# Estimates from a network trained on simulations for materials that may not exist

[ML-r2SCAN+U] Sr6MgW4O18 (space group P1): elastic stiffness constant C66 = 46 GPa
[ML-DFT (r2SCAN)] Al₃In₃NiPd₄Y₃ (space group P-42m): Young's modulus of elasticity = 74 GPa
[ML-r2SCAN shifted to the HSE06 gap] NiSbO2F (space group P21/m): theoretical maximum power conversion efficiency of a 0.5 μm thick solar cell from direct absorption = 0 %
[ML-DFT (r2SCAN)] F₈HfZn₂ (space group C2/m), at a temperature of 300 K: median mean free path of heat-carrying phonons = 12 nm
[ML-DFT (r2SCAN)] Ca₃La₅ (space group P6₃/mcm): phonon free energy Fph(1000 K) = -565 meV per atom
[ML-r2SCAN+rVV10 shifted to the HSE06 gap] AgCl₃Rb₂ (space group Pnma): V-number = 40
[ML-r2SCAN+U shifted to the HSE06 gap] CrCsNa₂O₄ (space group P2₁): V-number = 19
[ML-DFT (r2SCAN)] CeO₆SnSr₂ (space group Fm-3m): widest phononic band gap = 110 cm^-1
[ML-DFT (r2SCAN)] AsEuIO₂ (space group P2₁/m): energy separation to the next valence band of the same spin = 0.00 eV
[ML-DFT (r2SCAN)] Fe₃Pd₂Ru₃Sb₄Ta₄ (space group Cmc2₁): Poisson's coefficient ν = 0.33
[ML-r2SCAN with HSE06 band edges] CsHF2 (space group I4/mcm), H vacancy, in the growth that favours it most (remark: further charges may be stable): formation energy in the -1 charge state with the Fermi level at the valence band maximum = 4.4 eV
[ML-DFT (r2SCAN)] Nb₃RhSc₃Te₂ (space group P-62m): Q_LSP (−ε′/ε″) at 633 nm = 0.0
[ML-r2SCAN with HSE06 band edges] RhSi₂ (space group P2₁/c), P_Si defect, growth conditions giving the lowest defect formation energy (remark: further charges may be stable): formation energy in the 0 charge state with the Fermi level at the valence band maximum = 1.0 eV
[ML-r2SCAN+rVV10] AsGeLaMgSr (space group Cmc2₁), at a temperature of 300 K: κ_lat = 3.1 W/m-K
[ML-r2SCAN+rVV10] Ba₃N₂S₂ (space group P2₁/m): phonon free energy Fph(100 K) = 33 meV per atom
[ML-r2SCAN+rVV10] P-31m CaSb2O6(11-20) on I4/mmm Ca4P2O(001): interface dipole Δ = 1.6 eV
[ML-DFT (r2SCAN)] AlRh₄ScY₂ (space group P4/nmm): ε2^inter(1.25 eV) = 28
[ML-r2SCAN+rVV10] B₂MnO₆Sr (space group R-3), neutral V_O defect: change in net magnetic moment per vacancy = 1.61 μ_B
[ML-r2SCAN+U] La₂MgO₆Zr (space group Aea2): phonon cut-off frequency ν_max = 704 cm^-1
[ML-r2SCAN+rVV10 shifted to the HSE06 gap] strontium monoselenide (space group P6₃mc): 589 nm refractive index = 2.2
[ML-r2SCAN+rVV10 shifted to the HSE06 gap] Ba2SeAt2 (space group P-3m1): predicted onset energy in excess of the band gap Eg = 0.29 eV
[ML-DFT (r2SCAN)] Sr2TiZrO6 (space group Fm-3m): m*_DOS,h = 7 m_e
[ML-DFT (r2SCAN)] CrSrYYb₂ (space group P4/mmm): average interband ε₂ between 800 and 2500 nm = 32
[ML-DFT (r2SCAN)] MgMn₂Pd₃ (space group Pm-3m): maximum spin moment within an atomic sphere = 4.2 μ_B